Rough figures, taken from calculations and perturbed at random

1. o-hafnium oxide (No. 29), C_{O}–F_{O} complex: approximate HSE06 transition level above valence band (+4/+2) 3 eV